# Surrogate-model predictions for possibly hypothetical materials

With ML-r²SCAN with HSE06 band edges, we obtain for a vacancy on the Te sublattice in SnGeTeSe (No. 31) (remark: further charges may be stable) a (0/-1) CTL above the VBM of 0.29 eV. With ML-r²SCAN+rVV10, we obtain for Fm-3m NaF(100) on Fm-3m TaN(100) (remark: this method failed a lab check) a W_sep of 0.62 J m-2. Calculations on the dilute limit of Si doping in copper with ML-r2SCAN meta-GGA yield a solution energy relative to the elemental solute of -0.22 eV. Calculations on the (110) surface of Hf4ZnGa3 (Fmmm) with ML-r2SCAN meta-GGA yield an E_vac − EF of 4.28 eV. With ML-r2SCAN meta-GGA, we obtain for Hf₃Ni₄Zn₄ (No. 217) a modulus of rigidity (G) of 57 GPa. Calculations on amorphous C76Nb24 oxide with ML-r²SCAN with HSE06's shift (remark: a learned potential made the glass; this method failed a lab check) yield a predicted Tauc gap of 4.35 eV. With ML-r²SCAN and r²SCAN+rVV10, we obtain for FrNdS2 (R-3m) an ε(0) of 12.9. With ML-r2SCAN meta-GGA, we obtain for Ni₃GeSi₅ (No. 44) a formation energy per atom of -0.29 eV atom⁻¹.